Estimates for ideal, clean interfaces

1. tetragonal SrGa4(103) with a cubic LaSe(100) overlayer: ML-estimated r2SCAN+rVV10 work of separation 1.2 J/m²
2. Be(0001) on a Bi2O3(010) (bismite structure) substrate: ML-estimated r2SCAN+rVV10 (remark: this method failed a lab check: a work of adhesion's change between two substrates) work of separation 1.2 J/m²
3. C2/m Ni3Sn4(20-1) on Cmc21 ZrGeTe4(010): ML-estimated r2SCAN+rVV10 (remark: this method failed a lab check: work of separation) work of separation 0.6 J/m²
4. orthorhombic Ba2PdF6(111) with a fcc Cu(111) overlayer: ML-estimated r2SCAN+rVV10 (remark: this method failed a lab check: work of separation) work of separation 0.5 J/m²
5. cubic CoSi2(110) with a tetragonal Mo2B(001) overlayer: ML-estimated r2SCAN+rVV10 work of separation 4.7 J/m²
6. antifluorite K2Te(111) with a cubic LaPd3(111) overlayer: ML-estimated r2SCAN+rVV10 (remark: this method failed a lab check: work of separation) work of separation 0.9 J/m²
7. Ce(111) on a B-terminated TiB2(0001) (aluminium diboride structure) substrate: ML-estimated r2SCAN+rVV10 (remark: this method has passed no lab check, and failed one on pairs that react) work of separation 5 J/m²
8. Pm-3m TiTc(110) on P63/mmc Co(0001): ML-estimated r2SCAN+rVV10 work of separation 4.9 J/m²